Values estimated by a neural network for real and hypothetical materials (not first-principles results)

β-Mg2V2O7(010) with a tetragonal Y2Ge2O7(001) overlayer by ML-r2SCAN+rVV10 with HSE06 band edges => barrier height for holes going from Y2Ge2O7 to Mg2V2O7 0.08 eV